Surrogate-model predictions (not first-principles results).

With ML-r2SCAN+SOC, we obtain for LaSrBS4 in P21/m a r²SCAN bandgap including SOC of 2.38 eV.

With ML-r2SCAN+SOC, we obtain for Ag4InRb2KCl10 in P21/c a r²SCAN bandgap including SOC of 1.93 eV.

Calculations on Ca2VO5H in Pnnm with ML-r2SCAN+SOC yield a r²SCAN bandgap including SOC of 3.97 eV.

With ML-r2SCAN+SOC, we obtain for ReCa2O2F7 in R3 a r²SCAN bandgap including SOC of 3.58 eV.

With ML-r2SCAN+SOC, we obtain for ScPdZnF7 in P1 a r²SCAN bandgap including SOC of 1.88 eV.

With ML-r2SCAN+SOC, we obtain for W2Pb6ON6 in R-3 a r²SCAN bandgap including SOC of 0.35 eV.

Calculations on PtBaSr3O6 in P-1 with ML-r2SCAN+SOC yield a r²SCAN bandgap including SOC of 2.43 eV.

Calculations on AlBiO4 in Cmmm with ML-r2SCAN+SOC yield a r²SCAN bandgap including SOC of 0.46 eV.